YSr2O2Cd displays an ML-estimated elastic constant C44 of 49.8 gigapascals.

Y3CuSi0.25Ge0.75S7 displays an ML-estimated bandgap of 2.64 eV.

Bi2Te1.1Se1.9 displays an ML-estimated bandgap of 0.13 eV.

praseodymium gallium oxide (Pr3GaO6) displays an ML-estimated bandgap of 4.70 eV.